Surrogate-model predictions for possibly hypothetical materials

Formula & Space group & Method & m_e* [mₑ] \\
\hline
AsGdOZn & P4/nmm, no. 129 & ML-DFT (r2SCAN) & 0.44 \\
AgAsO5Sn & C2/c, no. 15 & ML-DFT (r2SCAN) & 0.31 \\
AgRb2Sc(PO4)2 & P-3m1 & ML-DFT (r2SCAN) & 0.70 \\
La3MoO6 & P1, no. 1 & ML-DFT (r2SCAN) & 2.45 \\